Machine-learning estimates, not calculations

surrogate HSE06 gives vacancy-assisted I on O sites (with V_O) in charge state +1 in wurtzite ZnO a migration barrier of 2.91 eV.